Surrogate-model predictions

Crystal & Method & Remark & Result \\
\hline
Pnma Ca3SiO(110) on P63/mmc InGaO3(10-10) & ML-r²SCAN+rVV10 & - & work of separation per unit area 1.6 J m⁻² \\
Li (110) [Im3̄m] on Pd₃S (001) [Cmcm] & ML-r²SCAN+rVV10 & - & work of separation per unit area 3 J m⁻² \\
Cmcm ZrSi(001) on P63/mmc Re(0001) & ML-r²SCAN+rVV10 & - & work of separation per unit area 4.19 J m⁻² \\
SrZrO₃ (110) [Pm3̄m] on BaTiO₃ (100) [P4mm] & ML-r²SCAN+rVV10 & - & work of separation per unit area 1.57 J m⁻² \\
Ta (110) [Im3̄m] on MoO₂ (100) [P2₁/c] & ML-r²SCAN+rVV10 & - & work of separation per unit area 3.51 J m⁻² \\
YSi₂ (001) [I4₁/amd] on InAs (100) [F4̄3m] & ML-r²SCAN+rVV10 & this method failed a lab check: work of separation & work of separation per unit area 1.55 J m⁻² \\
Fm-3m Cu(100) on P21/m ZrSe3(001) & ML-r²SCAN+rVV10 & this method failed a lab check: work of separation & work of separation per unit area 1.28 J m⁻² \\
Cu3Au(111) on CeO2(111) (fluorite structure) & ML-r²SCAN+rVV10 & this method failed a lab check: a work of adhesion's change between two substrates & interface separation energy 1.05 J m⁻² \\